Machine-learning estimates, not calculations

formula  method  remark  interface separation energy [J/m2]
Ni2Si(100) [Pnma] grown on CaMg2N2(10-11) [P-3m1]  ML-estimated r2SCAN+rVV10  this method failed a lab check: work of separation  2.23